Machine-learning estimates, not calculations

crystal  theory  interfacial work of separation [J m-2]
CaZnF4(101) grown on Si(110)  ML-r2SCAN+rVV10  1.66
MoSe2(0001) grown on InSe(0001) (P-6m2)  ML-r2SCAN+rVV10  0.25
Ta2Se(001) grown on Ru(10-11)  ML-r2SCAN+rVV10  1.74
Zr2Ni(110) grown on RhSi(110)  ML-r2SCAN+rVV10  4.07